Surrogate-model predictions for known or invented materials:

Rh<sub>2</sub>Si<sub>3</sub>S<sub>3</sub> (space group R-3); ML-r²SCAN; energy separation ΔE to the next valence band: 0.848 eV
In<sub>3</sub>AtS<sub>3</sub>Cl<sub>2</sub> (space group P-1); ML-r²SCAN+rVV10; energy separation ΔE to the next valence band: 0.091 eV
NaAu(SO<sub>4</sub>)<sub>2</sub> (space group P-1); ML-r²SCAN; energy separation ΔE to the next valence band: 0.200 eV
GeSF<sub>2</sub> (space group Pnna); ML-r²SCAN+rVV10; energy separation ΔE to the next valence band: 0.002 eV
NbSi33Ge36 (space group P-43m); ML-r²SCAN; energy separation ΔE to the next valence band: 0.006 eV
Ba<sub>2</sub>MoO<sub>5</sub> (space group C2/c); ML-r²SCAN; energy separation ΔE to the next valence band: 0.010 eV
FrK<sub>2</sub>AgCl<sub>4</sub> (space group Cmcm); ML-r²SCAN+rVV10; energy separation ΔE to the next valence band: 0.001 eV
LaInSe<sub>3</sub> (space group Cmcm); ML-r²SCAN+rVV10; energy separation ΔE to the next valence band: 0.239 eV
K<sub>3</sub>Sr<sub>2</sub>HfPaO<sub>8</sub> (space group I4cm); ML-r²SCAN; energy separation ΔE to the next valence band: 0.025 eV
Fr2KIrCl6 (space group Fm-3m); ML-r²SCAN+rVV10; energy separation ΔE to the next valence band: 0.000 eV
Ir<sub>2</sub>S<sub>3</sub> (space group R-3m); ML-r²SCAN+rVV10; energy separation ΔE to the next valence band: 0.426 eV
AgNiClO<sub>6</sub> (space group P312); ML-r²SCAN; energy separation ΔE to the next valence band: 0.036 eV